Estimates, from a fitted model

For each compound: ML-estimated melting temperature [kelvin]; ML-estimated formation energy [eV/at.]; ML-estimated thermal conductivity λ [W/(m K)]; ML-estimated shear modulus μ [GPa]; ML-estimated bulk modulus [GPa]
Eu5GeB = 1100 -0.44 0.94 17 29
Gd-Fe-In compound Gd26Fe8In9 = 1200 -0.37 2.03 27 52
Sc-Al compound Sc2Al = 1700 -0.45 13.7 43 75
AlAs0.15Sb0.85 = 1300 -0.31 16.4 32 59
ScBr3 [R-3] = 1000 -1.99 1.67 10 15
CdO2 = 1300 -0.84 5.7 41 130
Cu-Co compound CuCo2 = 1500 0.06 99 67 160
copper molybdenum oxide CuMoO3 = 1300 -1.57 3.25 47 130
C0.9W0.1 = 2400 0.11 70 210 250
V-Fe compound V2Fe = 1900 -0.12 31.7 100 200
Eu-Tl compound Eu2Tl = 1200 -0.47 1.20 15 24
Br4PbTe3 = 610 -0.48 0.60 8 19
thallium lead bromide TlPbBr3 = 610 -0.96 0.269 7.6 19
OsRh4 = 2200 0.02 109 170 290
K3BrO10 = 570 -0.78 1.28 11 23
Mg2Si0.92Ge0.08 = 1300 -0.23 4.94 48 55
zinc copper arsenide Zn3CuAs2 = 1100 -0.25 3.28 34 69
Cs2LaCl5 = 1000 -2.56 0.69 8 17
N3O = 210 0.37 2.79 4.7 8
SrFe2(SiO4)2 = 1600 -2.66 3.38 43 90
V-Cr compound VCr2 = 2000 -0.01 41.0 90 220
Nd-Dy compound NdDy = 1400 -0.06 10.2 19 38
Na3TaGeO6 = 1500 -2.44 1.79 39 69
Zn2Sb4S5 = 950 -0.44 1.15 20 34